Machine-learning estimates, not calculations

With surrogate HSE06, we obtain for Cu on Hf's site next to Y on Hf's site in ferroelectric orthorhombic HfO2 a charge-conserving binding energy for Cu_Hf(0) + Y_Hf(-1) → Cu_Hf–Y_Hf(-1) of 0.67 eV.
With surrogate HSE06, we obtain for a complex of a Nb atom occupying a Zr site and Ta in place of one Zr atom in monoclinic ZrO2 a binding energy of the complex formed via Nb_Zr(+1) + Ta_Zr(+1) → Nb_Zr–Ta_Zr(+2) of -0.1 eV.
Calculations on substitutional Cl on the O sublattice next to a Co atom at an interstitial site in β-Ga2O3 with ML-estimated HSE06 yield a binding energy in the neutral charge state of -0.52 eV.